Estimates, from a fitted model

# ML-estimated fundamental gap [eV]; ML-estimated volume per atom [Å³/atom]; ML-estimated bulk modulus [GPa]; ML-estimated dielectric constant
Zn₁.₉₈Cd₀.₀₂YAlTe₅ 1.35, 29.4, 35.7, 13.4
BaMnCr2S5 1.11, 19.84, 64, 16.7
Cs₂ZrCl₅.₉Br₀.₁ 4.66, 31.4, 12.6, 7.3
HoNi0.7Pt0.3Sb 0.12, 21.3, 106, 19.8
MoO₇Se₂ (P2₁/c, #14) 3.18, 14.28, 31.5, 15.4
TbBr₂.₂₅I₀.₇₅ 3.97, 35.8, 17.6, 7.5
CsEr₇S₁₁ 2.09, 25.2, 63, 14.6
C₂CaO₆Zn 5.97, 10.60, 98, 8.8